At the ML-r2SCAN meta-GGA level, Ba2Pt2Ga (Immm) shows a ħω_p of 3.64 eV.
According to ML-r²SCAN with HSE06 band edges, TiPdGe in contact with Cd2SeTe(110) (remark: this method failed a lab check) has an n-type Schottky barrier height of -0.20 eV.
According to ML-r2SCAN meta-GGA, Tm9BiO13F4 (Pmmn) has an average electron effective mass of 1.21 m_0.
At the ML-r2SCAN meta-GGA level, AlGe2AsP4 (Pmm2) (temperature: 300) shows an isotope-pure κph at T = 300 K, averaged over directions (BTE, r2SCAN) of 34 W/m·K.
According to ML-r²SCAN with hybrid band edges, an amorphous Hf0.7Ga0.3O1.85/SiGe3 gate stack (remark: a learned potential made the glass; this method failed a lab check) has a conduction band offset Ec(insulator) − Ec(semiconductor) of 1.96 eV.
According to ML-r²SCAN+rVV10, HgGaF4 (P-1) has a hole effective mass of 3.00 m_0.
According to ML-r²SCAN with HSE06's shift, a-Si33.5B8.9O12.1N45.5 (remark: a learned potential made the glass; this method failed a lab check) has a predicted band gap energy by the Tauc method of 4.58 eV.
According to ML-r2SCAN meta-GGA, RbK2GdV2O8 (P-3m1) has a shear modulus μ of 26.2 GPa.
At the ML-HSE06+SOC level, the InxGa1−xAs (x = 0.8125)/GaAs1−xSbx (x = 0.4375) heterojunction, (110) orientation, at the in-plane lattice constant of GaP0.25Sb0.75 (remark: this method failed a lab check) shows a valence band offset Ev(first layer) − Ev(second layer) of -0.30 eV.
According to ML-HSE06 hybrid DFT, a (11-1)-oriented surface of Ni2Ga2O5 (P2) (from the bulk band edges) has an IP of 6.84 eV.
According to ML-r²SCAN+rVV10 with HSE06 band edges, I-42d CuGaTe2(103) on I4/mmm Sr4As2O(001), fit 3 has a valence band offset Ev(film) − Ev(substrate) of 0.20 eV.
At the ML-r2SCAN meta-GGA level, a (101)-oriented surface of ordered In0.2Al0.8As (I-4) shows a surface energy per unit area of 0.94 J m-2.
At the ML-r²SCAN+rVV10 level, C7H11NO7 (P2_1) (remark: without LO-TO splitting) shows a maximum zone-center phonon frequency (no LO-TO splitting) of 3494 cm^-1.
According to ML-r2SCAN meta-GGA, a (101)-oriented surface of CaZn2Si2 (P4/nmm) has a surface energy per unit area of 0.86 J m-2.
At the ML-r²SCAN+rVV10 level, Sn2Bi3RhTe9 (P31m) shows a formation energy from the elements of -0.24 eV/atom.
According to ML-r2SCAN meta-GGA, ordered Mg0.75Zn0.25Pd (I4/mmm) has a ħω_p of 6.83 eV.
At the ML-r²SCAN with hybrid band edges level, amorphous Ho0.8Sr0.2O1.4 on Si (remark: a learned potential made the glass; this method failed a lab check; 4f levels left out) shows a conduction band offset Ec(insulator) − Ec(semiconductor) of 1.42 eV.
At the ML-HSE06 hybrid DFT level, amorphous Si63Mg24Sc13 oxynitride with 21% N (remark: a learned potential made the glass) shows a predicted Eg including tail states of 4.50 eV.
At the ML-r²SCAN+rVV10 level, the WAg2Se4 bilayer (remark: this method failed a lab check) shows a work of separation of 0.280 J m-2.
According to ML-r2SCAN meta-GGA, a (015)-oriented surface of Sc3Zr4Al (Immm) has an E_vac − EF of 3.47 eV.
At the ML-r2SCAN meta-GGA level, the (21-1) surface of CuMg2Se6 (P21/c) shows a r²SCAN adsorption energy of COOH of -0.55 eV.
At the ML-r²SCAN+rVV10 with HSE06 band edges level, ScSi(010) [Cmcm]/Zr3GeO8(103) [I-42m] (remark: this method failed a lab check) shows an n-type Schottky barrier height of 1.47 eV.
According to ML-r²SCAN and HSE06, CuAs3O9 (I4_1/amd) has an ε(0) of 10.0.
According to an ML model of a dielectric-dependent hybrid+SOC, the β-(AlxGa1−x)2O3 (x = 0.25)/β-Al1.25In0.5Ga0.25O3 heterojunction, (001) orientation, at the in-plane lattice constant of β-Ga2O3 (remark: this method failed a lab check) has a conduction band offset Ec(second layer) − Ec(first layer) of 0.07 eV.